| crystal | symmetry | system | theory | ionization energy [eV] |
|---|---|---|---|---|
| Li3P | Fm-3m | (111) face | ML-r²SCAN+rVV10 | 2.94 |
| ZrCdCs2Se4 | Fddd | (001) face | ML-DFT-r2SCAN | 4.96 |
| K3I2Br | P-3m1 | (11-21) face | ML-DFT-r2SCAN | 5.78 |
| MnCaS2 | P-4m2 | (112) face | ML-DFT-r2SCAN | 5.01 |
| VKB2O6 | Pmn2_1 | (010) face | ML-DFT-r2SCAN | 6.79 |
| Al2OF4 | P-1 | (011) face | ML-DFT-r2SCAN | 9.38 |
| C7H14ClNS2Sn | P-1 | (10-1) face | ML-r²SCAN+rVV10 | 5.23 |
| TiCuGe3O9 | P-6c2 | (11-20) face | ML-DFT-r2SCAN | 7.33 |
| ScAlCdO4 | Pnma | (210) face | ML-r²SCAN+U | 6.29 |
| TeO3 | P2_1/c | (100) face | ML-r²SCAN+U | 8.59 |
| RuCr2Se4 | P-1 | (021) face | ML-DFT-r2SCAN | 5.28 |
| Mg6Ge2Si | Immm | (001) surface | ML-DFT-r2SCAN | 3.79 |